To the reader: each result here is what a machine-learned model estimates the named functional would give, not a calculation or measurement. Some random noise has been added.

Going by ML-estimated HSE06, the trap binding energy (last interstitial only, all species neutral, positive if trapped) for one C atom in an interstitial position attached to a vacancy decorated with one Te on adjacent substitutional sites in Ge (Fd-3m) should be 3.43 eV.
The predicted interfacial work of separation (both surfaces relaxed, impurity retained by the one that binds it more strongly) for the Ag(111)/X1 oxyorthosilicate-type La2SiO5(-101) interface with S impurities at 8.3e14 cm⁻² (remark: this method failed a lab check: a work of adhesion's change between two substrates), using ML-estimated r2SCAN+rVV10, is 0.6 J/m².
For a system consisting of an extra Cl atom between lattice sites at the interface of Ge(001) with an overlayer of amorphous La0.6Al0.4O1.5 (remark: an idealized interface; a learned potential made the glass), the ML-estimated r2SCAN dopant segregation energy (positive if the dopant prefers the semiconductor interior to every interface site) is about -3.10 eV.
The ML-estimated HSE06 data give the defect-pair binding energy (all species neutral, positive for attraction) for Mn at an interstitial site and F on the Si sublattice side by side in SiGe, ordered as zinc blende (the real alloy is random) as 2.5 eV.
Property: segregation energy (best interface site versus semiconductor bulk, negative values favour pile-up); system: N at an interstitial site at the plane of contact between LaGe and Ge(001) (remark: an idealized interface); ML-estimated r2SCAN value: -3.77 eV.
The ML-estimated HSE06 result for the incremental interstitial binding energy of an interstitial Sc atom attached to a single AsV defect in silicon (remark: all defects neutral) is 3.5 eV.
If ML-estimated r2SCAN is used for the Ga_Si substitutional defect located at the SiGe(110)/TiSi2 (C54) boundary (remark: an idealized interface), the resulting dopant segregation energy (best interface site relative to the semiconductor interior, negative if the interface is preferred) is -0.5 eV.
We consider Se on the N sublattice in the first coordination shell of the Cu interstitial in bulk hexagonal BN, for which the ML-estimated HSE06 neutral-state binding energy is 0.6 eV.
Estimated association energy (energy released on pairing, with all species neutral) for one Mn atom in an interstitial position adjacent to Sr occupying one B site in BN (F-43m) (ML-estimated HSE06): 5.15 eV.
Note that the ML-estimated r2SCAN interfacial work of separation (both surfaces relaxed, impurity retained by the one that binds it more strongly) for Rh(001) bonded to fluorite-type CaF2(111) with an amount of H equivalent to 0.40 ML in between (remark: not checked against measurements) is 0.1 J/m2.
The ML-estimated HSE06 number for the defect-pair binding energy of the nearest-neighbour configuration of a single Pt atom replacing Ge and substitutional W in germanium (remark: all defects neutral) is 0.69 eV.
For the pair dissociation energy (energy needed to split the neutral pair into isolated neutral defects) of Si (Fd-3m) with one Fe atom in place of a host Si atom sitting right next to a single Ni interstitial, ML-estimated HSE06 yields 2.04 eV.
